These calculated values have been blurred a little, so none is exact

crystal & symmetry & case & functional & remark & result \\
\hline
AlN (aluminum nitride) & - & migration of the calcium interstitial, q = +2 & approximate DFT (r2SCAN) & - & migration barrier within the (0 0 1) plane 0.63 eV \\
tetragonal tin monoxide & P4/nmm & migration of the ruthenium interstitial, q = +1, unpaired electrons: 1 & approximate hybrid DFT (HSE06) & The search reached its limit of time before it had tried every likely hop, so a lower path is likelier than usual & migration barrier within the (0 0 1) plane 0.85 eV \\
zircon-type ZrSiO$_4$ & I4$_1$/amd & migration of the helium interstitial, q = 0 & approximate hybrid DFT (HSE06) & - & [0 0 1] migration barrier 0.07 eV \\
SiGe & F-43m & W migration by the interstitial mechanism, ordered zinc-blende, charge 0 & approximate DFT (r2SCAN) & At the highest saddle the closed shell isn't the lowest electronic state; If the spin changes on the way, to 2 unpaired electrons, the barrier in r2SCAN could be as low as 2.16 eV; If the spin changes on the way, to 2 unpaired electrons, the barrier in HSE06 could be as low as 2.18 eV; If the spin changes on the way, to 4 unpaired electrons, the barrier in r2SCAN in the smaller cell could be as low as 2.20 eV & E$_{mig}$ for 3D diffusion 2.92 eV \\
α-quartz silica & P3$_2$21 & diffusion of the N$_\text{O}$-V$_\text{O}$ complex, q = +1 & approximate DFT (r2SCAN) & r2SCAN's barrier changed by -0.33 eV from the smaller supercell to the larger, so it may not be converged in the cell's size; In r2SCAN a form with the empty site further from the guest, or the host further rearranged, lies up to 1.1 eV below the lowest compact form; The r2SCAN search in 72 sites also met a path whose top is at only about 3.4 eV & E$_{mig}$ for 3D diffusion 3.7 eV \\
W (tungsten) & - & diffusion of the Au$_\text{W}$-V$_\text{W}$ complex & approximate DFT (r2SCAN) & - & E$_{mig}$ for 3D diffusion 1.68 eV \\
rhombohedral yttrium oxyfluoride & R$\bar{3}$m & migration of the hafnium interstitial, q = +4 & approximate DFT (r2SCAN) & r2SCAN's barrier changed by +0.34 eV from the smaller supercell to the larger, so it may not be converged in the cell's size; In r2SCAN the search met a form with two or more host atoms on other elements' sites, 3.1 eV under the path's top; The lowest form's or the saddle's largest moves, in the smaller cell and then in HSE06, add up to over 0.8 Å, so HSE06's value is less sure & migration barrier within the (0 0 1) plane 3.72 eV \\
polar orthorhombic hafnium oxide & Pca2$_1$ & diffusion of the C$_\text{O}$-V$_\text{O}$ complex, q = -2 & approximate hybrid DFT (HSE06) & - & [0 0 1] migration barrier 2.91 eV \\
Y2O3 & Ia-3 & Ru migration by the interstitial mechanism, bixbyite, charge +1, unpaired electrons: 1 & approximate hybrid DFT (HSE06) & If the spin changes on the way, to 3 unpaired electrons, the barrier in r2SCAN could be as low as 2.10 eV; If the spin changes on the way, to 3 unpaired electrons, the barrier in HSE06 could be as low as 2.14 eV & E$_{mig}$ for 3D diffusion 2.26 eV \\
diamond-cubic carbon & Fd$\bar{3}$m & migration of the platinum interstitial, q = 0 & approximate hybrid DFT (HSE06) & - & E$_{mig}$ for 3D diffusion 4.86 eV \\
TaC & Fm-3m & Cu migration by the vacancy mechanism, rock-salt, on Ta's site, paired with a vacancy of Ta & approximate DFT (r2SCAN) & - & E$_{mig}$ for 3D diffusion 4.41 eV \\
3C-silicon carbide & F$\bar{4}$3m & diffusion of the Se$_\text{Si}$-V$_\text{Si}$ complex, q = 0, unpaired electrons: 2 & approximate DFT (r2SCAN) & In r2SCAN the search met a form with two or more host atoms on other elements' sites, 1.6 eV under the path's top & E$_{mig}$ for 3D diffusion 5.16 eV \\
GaAs (gallium arsenide) & - & migration of the platinum interstitial, q = 0 & approximate hybrid DFT (HSE06) & - & E$_{mig}$ for 3D diffusion 0.71 eV \\
Si (silicon) & - & migration of the titanium interstitial, q = +1, unpaired electrons: 3 & approximate DFT (r2SCAN) & - & E$_{mig}$ for 3D diffusion 1.94 eV \\
ZnTe & F-43m & O migration by the interstitial mechanism, zinc-blende, charge -2 & approximate DFT (r2SCAN) & - & E$_{mig}$ for 3D diffusion 1.96 eV \\
NiSi & Pnma & Mn migration by the vacancy mechanism, orthorhombic, on Ni's site, paired with a vacancy of Ni & approximate DFT (r2SCAN) & - & E$_{mig}$ for 3D diffusion 2.8 eV \\
MgO (magnesium oxide) & - & migration of the carbon interstitial, q = 0, unpaired electrons: 2 & approximate DFT (r2SCAN) & - & E$_{mig}$ for 3D diffusion 3.24 eV \\
θ-alumina & C2/m & migration of the phosphorus interstitial, q = +5 & approximate DFT (r2SCAN) & r2SCAN's barrier changed by +0.41 eV from the smaller supercell to the larger, so it may not be converged in the cell's size; In r2SCAN a form with the displaced host atom further from the guest, or the host further rearranged, lies up to 0.6 eV below the lowest compact form & [0 1 0] migration barrier 3.12 eV \\
bixbyite scandium oxide & Ia$\bar{3}$ & migration of the zinc interstitial, q = 0 & approximate DFT (r2SCAN) & - & E$_{mig}$ for 3D diffusion 0.79 eV \\
rutile titanium dioxide & P4$_2$/mnm & migration of the hydrogen interstitial, q = +1 & approximate DFT (r2SCAN) & The test that the top is a first-order saddle didn't settle & [0 0 1] migration barrier 1.06 eV \\
orthorhombic yttrium fluoride & Pnma & migration of the titanium interstitial, q = +2, unpaired electrons: 2 & approximate DFT (r2SCAN) & - & [0 1 0] migration barrier 1.55 eV \\
Y3Al5O12 & Ia-3d & Au migration by the interstitial mechanism, garnet, charge -1 & approximate DFT (r2SCAN) & r2SCAN's barrier changed by +0.37 eV from the smaller supercell to the larger, so it may not be converged in the cell's size; In r2SCAN a form with the displaced host atom further from the guest, or the host further rearranged, lies up to 0.9 eV below the lowest compact form & E$_{mig}$ for 3D diffusion 1.24 eV \\
rhombohedral lithium tantalate & R3c & migration of the aluminum interstitial, q = +3 & approximate DFT (r2SCAN) & - & migration barrier within the (0 0 1) plane 2.65 eV \\
La2O3 & P-3m1 & F migration by the vacancy mechanism, hexagonal, on O's site, paired with a vacancy of O, charge +1 & approximate hybrid DFT (HSE06) & At the highest saddle the closed shell isn't the lowest electronic state; In r2SCAN a state with 2 unpaired electrons is lower at the lowest form or the saddle, and no path was calculated in it & migration barrier within the (0 0 1) plane 2.21 eV \\